A fitted model's guesses for real and hypothetical materials (not first-principles results):

With ML-r2SCAN+rVV10, we obtain for orthorhombic Ag$_{2}$Rb$_{2}$Se$_{4}$Zr [C222] a directionally averaged lattice thermal conductivity κ$_{l}$ at 300 K for a monoisotopic composition (Peierls–Boltzmann equation, r2SCAN) of 0.64 W/(m·K). Calculations on tetragonal ordered ZnSn$_{0.5}$Si$_{0.5}$P$_{2}$ [I-4] (T = 300 K) with ML-r2SCAN yield a k$_{L}$ (no isotope scattering) of 28.7 W/(m·K). With ML-r2SCAN+rVV10, we obtain for orthorhombic rubidium telluride [Pnma] (T = 300 K) a k$_{L}$ (no isotope scattering) of 0.44 W/(m·K). Calculations on monoclinic O$_{48}$SiSn$_{8}$Ti$_{15}$ [C2] (T = 300 K) with ML-r2SCAN yield a k$_{L}$ (no isotope scattering) of 6.1 W/(m·K). Calculations on tetragonal CrF$_{4}$Sn [I4$_{1}$md] (T = 300 K) with ML-r2SCAN+U yield a k$_{L}$ (no isotope scattering) of 1.42 W/(m·K). With ML-r2SCAN+U, we obtain for Na2Y2Cr5S4O28 [Cm] (at 300 K) a k$_{L}$ (no isotope scattering) of 1.53 W/(m·K). With ML-r2SCAN, we obtain for monoclinic ordered In$_{0.5}$Ga$_{0.5}$FeO$_{3}$ [C2/c] a directionally averaged lattice thermal conductivity κ$_{l}$ at 300 K for a monoisotopic composition (Peierls–Boltzmann equation, r2SCAN) of 7.5 W/(m·K). Calculations on Ca3Rh(CN)3 [P63/m] (at 300 K) with ML-r2SCAN yield a k$_{L}$ (no isotope scattering) of 1.79 W/(m·K). Calculations on monoclinic Cu$_{2}$S$_{2}$Se$_{2}$SnZn [C2] (T = 300 K) with ML-r2SCAN+rVV10 yield a k$_{L}$ (no isotope scattering) of 7.2 W/(m·K). With ML-r2SCAN+U, we obtain for trigonal AgCoF$_{6}$Rh [P312] (T = 300 K) a k$_{L}$ (no isotope scattering) of 1.97 W/(m·K). With ML-r2SCAN, we obtain for monoclinic Cl$_{3}$NY$_{2}$ [C2/m] (T = 300 K) a k$_{L}$ (no isotope scattering) of 3.8 W/(m·K). With ML-r2SCAN, we obtain for orthorhombic HfO$_{6}$Pt$_{2}$ [Pnnm] a directionally averaged lattice thermal conductivity κ$_{l}$ at 300 K for a monoisotopic composition (Peierls–Boltzmann equation, r2SCAN) of 28.5 W/(m·K). With ML-r2SCAN, we obtain for monoclinic ordered LiScTe$_{0.75}$Se$_{0.5}$S$_{0.75}$ [Cc] (temperature: 300) a directionally averaged lattice thermal conductivity κ$_{l}$ at 300 K for a monoisotopic composition (Peierls–Boltzmann equation, r2SCAN) of 2.45 W/(m·K). Calculations on monoclinic INiO$_{6}$Sr [C2] (T = 300 K) with ML-r2SCAN yield a k$_{L}$ (no isotope scattering) of 5.9 W/(m·K). With ML-r2SCAN, we obtain for orthorhombic Ba$_{2}$MgO$_{3}$ [Immm] (T = 300 K) a k$_{L}$ (no isotope scattering) of 3.8 W/(m·K). Calculations on BaPdZrO6 [C2] (at 300 K) with ML-r2SCAN yield a k$_{L}$ (no isotope scattering) of 2.56 W/(m·K). Calculations on Bi2SO2 [Pnma] with ML-r2SCAN+rVV10 yield a directionally averaged lattice thermal conductivity κ$_{l}$ at 300 K for a monoisotopic composition (Peierls–Boltzmann equation, r2SCAN) of 1.42 W/(m·K). Calculations on ZnFeGaO4 [Imma] (at 300 K) with ML-r2SCAN+U yield a k$_{L}$ (no isotope scattering) of 19.4 W/(m·K). With ML-r2SCAN, we obtain for triclinic As$_{4}$Li$_{3}$O$_{12}$ [P-1] (T = 300 K) a k$_{L}$ (no isotope scattering) of 3.8 W/(m·K). Calculations on Cs5Mo4AsO16 [P1] (at 300 K) with ML-r2SCAN yield a k$_{L}$ (no isotope scattering) of 0.45 W/(m·K). Calculations on monoclinic P$_{5}$Si$_{2}$Sr$_{3}$ [C2/c] (T = 300 K) with ML-r2SCAN+rVV10 yield a k$_{L}$ (no isotope scattering) of 1.93 W/(m·K). Calculations on hexagonal HfInN$_{3}$Zn [P6$_{3}$mc] (T = 300 K) with ML-r2SCAN yield a k$_{L}$ (no isotope scattering) of 13.5 W/(m·K). Calculations on λ-neodymium orthoborate (T = 300 K) with ML-r2SCAN yield a k$_{L}$ (no isotope scattering) of 4.5 W/(m·K). With ML-r2SCAN+U, we obtain for triclinic Ba$_{3}$O$_{19}$Ti$_{5}$V$_{2}$ [P1] (T = 300 K) a k$_{L}$ (no isotope scattering) of 1.69 W/(m·K). With ML-r2SCAN+U, we obtain for orthorhombic Ca$_{3}$F$_{8}$Ge [C222] (T = 300 K) a k$_{L}$ (no isotope scattering) of 1.86 W/(m·K). Calculations on monoclinic HgSe$_{3}$Zn$_{2}$ [Cc] (T = 300 K) with ML-r2SCAN+rVV10 yield a k$_{L}$ (no isotope scattering) of 1.42 W/(m·K). With ML-r2SCAN+U+rVV10, we obtain for cubic Cl$_{6}$MnTl$_{2}$ [Fm-3m] (T = 300 K) a k$_{L}$ (no isotope scattering) of 0.60 W/(m·K). Calculations on tetragonal Br$_{8}$F$_{2}$Sr$_{5}$ [P4/n] (T = 300 K) with ML-r2SCAN+rVV10 yield a k$_{L}$ (no isotope scattering) of 0.85 W/(m·K). Calculations on rhombohedral B$_{4}$BiO$_{12}$Si$_{2}$Tl [R-3] (temperature: 300) with ML-r2SCAN yield a directionally averaged lattice thermal conductivity κ$_{l}$ at 300 K for a monoisotopic composition (Peierls–Boltzmann equation, r2SCAN) of 3.13 W/(m·K). Calculations on Nd2CdO4 [C2/m] (at 300 K) with ML-r2SCAN yield a k$_{L}$ (no isotope scattering) of 3.9 W/(m·K). Calculations on Sc6WO12 [R-3] (at 300 K) with ML-r2SCAN yield a k$_{L}$ (no isotope scattering) of 5.6 W/(m·K). With ML-r2SCAN, we obtain for trigonal AgCuPo$_{4}$Y$_{2}$ [P3m1] (temperature: 300) a directionally averaged lattice thermal conductivity κ$_{l}$ at 300 K for a monoisotopic composition (Peierls–Boltzmann equation, r2SCAN) of 1.01 W/(m·K).